A fitted model's guesses for real and hypothetical materials (not simulated directly).

K2O8Si2Te (C2/m, No. 12) by ML-r2SCAN (remark: without LO-TO splitting) => top zone-centre optical mode 1068 cm⁻¹